ML estimates for real and hypothetical materials (not simulated directly).

When CsVO2(SO4) (Pbcm) is calculated with ML-DFT-r2SCAN, the me* is 4.4 m₀. We ran an ML model of a learned potential on melt-quenched amorphous Ge–S (28 at.% Ge and 72 at.% S) and found that its mass density is 2.30 g/cm³. We ran ML-r²SCAN+rVV10 on CuSbPC8N8 (P-3m1) and found that its me* is 6.8 m₀. We ran ML-r²SCAN+rVV10 with HSE06 band edges on an orthorhombic V2C(010)/rhombohedral SrCN2(01-12) Schottky contact, lattice match 2 (remark: this method failed a lab check) and found that its n-type barrier height is 1.39 eV. When a N-for-S substitution in cadmium thiogallate (CdGa2S4) (I-4) is calculated with ML-DFT-HSE06 (remark: further charges may be stable), the acceptor level (0/-) above Ev is 1.31 eV. We ran ML-HSE06+SOC on MgTe0.75Se0.25/Ga0.4375Al0.5625Sb, strained to Zn0.125Cd0.875Te (001) (remark: this method failed a lab check) and found that its conduction-band edge of Al0.5625Ga0.4375Sb above that of MgSe0.25Te0.75 is -0.43 eV. When Sb on Te's site in MgZn3Te4 (Pmn21) is calculated with an ML model of the study of a defect (r²SCAN+rVV10, against HSE06's band edges) (remark: further charges may be stable), the ΔHf of the defect at EF = E_VBM + Eg/2 in its most favorable growth limit is 0.41 eV. When a N-for-Se substitution in IrSbSe (P213) is calculated with ML-r²SCAN with HSE06 band edges (remark: further charges may be stable), the acceptor level (0/-) above Ev is 0.74 eV.